Machine-learning estimates, not calculations

ML-predicted r2SCAN+rVV10 gives NaCl-type ThGe(100) deposited on cubic BaTe(100) (remark: this method failed a lab check: work of separation) a work of separation of 0.59 J/m².